Estimated by a model fitted to DFT

ML-predicted r2SCAN+rVV10 predicts that cubic Pt(111) deposited on trigonal SrGeTeO$_6$(0001) (remark: this method failed a lab check: work of separation) has an ideal work of separation (W$_{sep}$) of 0.66 J/m2.

ML-predicted r2SCAN+rVV10 predicts that Pmmn CuTe(001) on Pnma Ir2Si(001) has an ideal work of separation (W$_{sep}$) of 1.12 J/m2.

ML-predicted r2SCAN+rVV10 predicts that P63/mmc InGaO3(11-20) on P4/nmm PbClF(001) has an ideal work of separation (W$_{sep}$) of 0.76 J/m2.

ML-predicted r2SCAN+rVV10 gives cubic HoRh(110) deposited on cubic Au(111) an ideal work of separation (W$_{sep}$) of 2.79 J/m2.

ML-predicted r2SCAN+rVV10 predicts that hexagonal PdTe(10$\bar{1}$0) deposited on cubic YNi$_2$(110) has an ideal work of separation (W$_{sep}$) of 2.67 J/m2.

ML-predicted r2SCAN+rVV10 gives cubic Ni$_3$Si(111) deposited on cubic ScSb(100) an ideal work of separation (W$_{sep}$) of 2.23 J/m2.

ML-predicted r2SCAN+rVV10 predicts that cubic Al(111) deposited on cubic K$_2$Se(111) (remark: this method failed a lab check: work of separation) has an ideal work of separation (W$_{sep}$) of 0.43 J/m2.

ML-predicted r2SCAN+rVV10 gives hexagonal Hf(10$\bar{1}$1) deposited on tetragonal CuAlTe$_2$(001) (remark: this method failed a lab check: work of separation) an ideal work of separation (W$_{sep}$) of 2.32 J/m2.